tetragonal IrMo$_{2}$V$_{5}$ in I4/mmm, no. 139 by ML-r2SCAN => bulk modulus 248 GPa
Ir in Fm-3m, dilute Cu solute by ML-r2SCAN => heat of solution from its element 0.5 eV
Rb$_{2}$O (111) deposited on CaO (100) by ML-r²SCAN+rVV10 with HSE06 band edges => valence offset (film less substrate) 2.0 eV
Pd impurity in Mo at T = 500 K by ML-r2SCAN => free energy of segregation to grain boundaries -1.2 eV
monoclinic ErFMoO$_{4}$ in P2$_{1}$/c, no. 14, S$_{F}$, in the growth that favours it most by ML-r²SCAN with HSE06 band edges (remark: further charges may be stable) => formation energy with Fermi level in mid gap 1.9 eV
ZnSn2F9 in P-1 by ML-HSEsol => formation energy -2.5 eV/atom
BiZr9Te17 in P3m1 by ML-HSE06 => predicted band gap 0.0 eV
B-terminated aluminium diboride-type ScB$_{2}$ (11−21)–TiN (001) interface by ML-r²SCAN+rVV10 (remark: this method failed a lab check) => work of separation 2.4 J/m²
Sr2PbWO6 in C2/m, (11-2) surface by ML-r2SCAN => ionization energy 5.7 eV
tetragonal O$_{2}$Zr in P4$_{2}$/nmc, no. 137, Te$_{Zr}$, in the growth that favours it most by ML-r²SCAN with HSE06 band edges (remark: further charges may be stable) => formation energy with Fermi level in mid gap 2.3 eV
β-Al$_{0.75}$In$_{0.5}$Ga$_{0.75}$O$_{3}$/β-Al$_{1.5}$In$_{0.25}$Ga$_{0.25}$O$_{3}$ heterostructure on β-Al$_{0.5}$In$_{0.5}$GaO$_{3}$(001) by an ML model of a dielectric-dependent hybrid + SOC (remark: this method failed a lab check) => electron barrier from the first layer into the second 0.7 eV
HgCdS (Hg content 12.5%)/GaAs heterostructure on GaAs(001) by ML-HSE06 + SOC (remark: this method failed a lab check) => electron barrier from the first layer into the second 0.7 eV
orthorhombic FrNSSi in Pnma, no. 62, H$_{i}$ by ML-r²SCAN+rVV10 with HSE06 band edges (remark: further charges may be stable) => transition level above valence band (0/-1) 2.6 eV
orthorhombic CdCu$_{2}$S$_{4}$Si in Pmn2$_{1}$, no. 31 by ML-r2SCAN => hole mass 1.2 m_e
NbNiSb in Pnma by ML-r2SCAN => plasma frequency 2.0 eV
cubic CLu$_{3}$Ti in Pm-3m, no. 221 by ML-PBEsol + SOC => phonon-limited resistivity at 300 K 90 μΩ cm
Si$_{0.85}$Zr$_{0.11}$Ge$_{0.04}$O$_{x}$ glass by ML-r²SCAN+rVV10 (remark: a learned potential made the glass) => Young's modulus 65 GPa
monoclinic Au$_{28}$Ca$_{7}$Ni$_{4}$Pd$_{3}$Pt$_{16}$ in Pm, no. 6 by ML-r2SCAN => formation energy -0.4 eV/atom
NaNbO$_{3}$/KNb$_{0.5}$Sb$_{0.5}$O$_{3}$ heterostructure on SrTiO$_{3}$(001) by an ML model of a dielectric-dependent hybrid + SOC (remark: this method failed a lab check) => electron barrier from the first layer into the second 1.1 eV
amorphous Al0.7Be0.3O0.98N0.25 on GaN by ML-r²SCAN with hybrid band edges (remark: a learned potential made the glass; this method failed a lab check) => electron barrier 2.3 eV
Fe$_{0.64}$B$_{0.15}$Co$_{0.15}$C$_{0.06}$ glass by ML-r2SCAN (remark: a learned potential made the glass) => density 7.5 g/cm³
Se$_{0.51}$Ge$_{0.3}$As$_{0.19}$ glass by ML-r²SCAN+rVV10 (remark: a learned potential made the glass) => density 4.5 g/cm³
Rb4UO2(PO4)2 in P42/nmc by ML-r2SCAN => formation energy -2.7 eV/atom
RbBa4Ru3O12 in R-3 by ML-r2SCAN (remark: without LO-TO splitting) => highest zone-center phonon frequency 745 cm-1
SrRuO$_{3}$ (010)/Ba$_{3}$MgNb$_{2}$O$_{9}$ (01-11) by ML-r²SCAN+rVV10 with HSE06 band edges (remark: this method failed a lab check) => electron barrier 1.4 eV
Ho$_{2}$O$_{3}$ (110) deposited on Li$_{3}$TaO$_{4}$ (001) by ML-r²SCAN+rVV10 with HSE06 band edges (remark: 4f levels left out) => valence offset (film less substrate) 0.4 eV
ZnSnGa4Te8 in C2, at 300 K by ML-r²SCAN+rVV10 => isotopically pure lattice thermal conductivity 1.4 W/(m K)
ε-GaSe (0001) deposited on MoSe$_{2}$ (0001), lattice match 2 by ML-r²SCAN+rVV10 with HSE06 band edges => valence offset (film less substrate) -0.1 eV
AlCoP$_{2}$Se$_{6}$ bilayer by ML-r²SCAN+rVV10 (remark: this method failed a lab check) => work of separation 0.27 J/m²
amorphous Si91Ti9 oxynitride with 60% N by ML-r²SCAN+rVV10 (remark: a learned potential made the glass) => formation energy -1.8 eV/atom
Cu24Fe2O15 in C2 by ML-r²SCAN+U => predicted band gap 0.9 eV
(SiO₂)₀.₅₂(SrO)₀.₂₆(MgO)₀.₁₁(GeO₂)₀.₁₁ glass by ML-r²SCAN+rVV10 (remark: a learned potential made the glass) => Young's modulus 67 GPa